According to ML-r2SCAN+rVV10, Os(0001) on PdSi(111) (MnP structure) (remark: this method failed a lab check) has an interface separation energy of 3.84 J/m2.

At the ML-r2SCAN+rVV10 level, Cu3Au(111) on top of TiSi(210) (FeB type) (remark: this method failed a lab check) shows an interface separation energy of 2.78 J/m2.

At the ML-r2SCAN+rVV10 level, Ga(010) on top of ScPO4(100) (zircon type) (remark: this method failed a lab check) shows an interface separation energy of 0.52 J/m2.

According to ML-r2SCAN+rVV10, Au(001) on top of V-ended VB2(0001) (aluminium diboride type) (remark: this method failed a lab check) has an interface separation energy of 4.15 J/m2.

According to ML-r2SCAN+rVV10, CuAu(101) on WSi2(110) (molybdenum disilicide structure) (remark: this method failed a lab check) has an interface separation energy of 2.81 J/m2.

At the ML-r2SCAN+rVV10 level, Sn(100) on top of N-ended Ta2N(0001) (ε-Fe2N type) (remark: this method failed a lab check) shows an interface separation energy of 0.94 J/m2.

According to ML-r2SCAN+rVV10, Au(111) on top of MoN(10−10) (δ-MoN type) (remark: this method failed a lab check) has an interface separation energy of 1.68 J/m2.

According to ML-r2SCAN+rVV10, Al(111) on top of B-ended NbB2(0001) (aluminium diboride type) (remark: this method failed a lab check) has an interface separation energy of 2.72 J/m2.

At the ML-r2SCAN+rVV10 level, Rh(001) on top of ZrO2(210) (polar orthorhombic hafnia structure) (remark: this method failed a lab check) shows an interface separation energy of 1.71 J/m2.

According to ML-r2SCAN+rVV10, W(110) on top of LiNbO3(11−20) (lithium niobate type) (remark: this method failed a lab check) has an interface separation energy of 2.18 J/m2.

According to ML-r2SCAN+rVV10, Pd(001) on Ti-ended Ti2GaC(0001) (211 MAX structure) (remark: this method failed a lab check) has an interface separation energy of 5.78 J/m2.

According to ML-r2SCAN+rVV10, Al3Sc(111) on top of Ni2Si(210) (Co2Si type) (remark: this method failed a lab check) has an interface separation energy of 3.11 J/m2.

According to ML-r2SCAN+rVV10, Cu(111) on top of Hf-ended SrHfO3(010) (orthorhombic perovskite type) (remark: this method failed a lab check) has an interface separation energy of 1.17 J/m2.

According to ML-r2SCAN+rVV10, K(110) on top of Mo5Si3(101) (W5Si3 type) (remark: this method failed a lab check) has an interface separation energy of 1.18 J/m2.

According to ML-r2SCAN+rVV10, Li(110) on top of Ta-ended TaB2(0001) (aluminium diboride type) (remark: this method failed a lab check) has an interface separation energy of 2.35 J/m2.

According to ML-r2SCAN+rVV10, Ag(001) on top of OsO2(110) (rutile type) (remark: this method failed a lab check) has an interface separation energy of 1.53 J/m2.

At the ML-r2SCAN+rVV10 level, Pt3Sn(111) on top of ReB2(11−20) (rhenium diboride type) (remark: this method failed a lab check) shows an interface separation energy of 4.16 J/m2.

At the ML-r2SCAN+rVV10 level, Cu(001) on top of Hf-ended HfB2(0001) (aluminium diboride type) (remark: this method failed a lab check) shows an interface separation energy of 4.31 J/m2.

At the ML-r2SCAN+rVV10 level, Ni(111) on ZrSi(210) (FeB structure) (remark: this method failed a lab check) shows an interface separation energy of 3.84 J/m2.

At the ML-r2SCAN+rVV10 level, CuZn(110) on NaCl(110) (rock salt structure) (remark: this method failed a lab check) shows an interface separation energy of 0.42 J/m2.

According to ML-r2SCAN+rVV10, Nb(110) on top of Ta2O5(100) (B-type pentoxide type) (remark: this method failed a lab check) has an interface separation energy of 2.40 J/m2.

According to ML-r2SCAN+rVV10, Re(0001) on top of Li2CO3(001) (zabuyelite type) (remark: this method failed a lab check) has an interface separation energy of 0.46 J/m2.

At the ML-r2SCAN+rVV10 level, Cr(110) on top of NiSi(210) (MnP type) (remark: this method failed a lab check) shows an interface separation energy of 3.76 J/m2.

According to ML-r2SCAN+rVV10, AgMg(110) on top of NaCl(001) (rock salt type) (remark: this method failed a lab check) has an interface separation energy of 0.28 J/m2.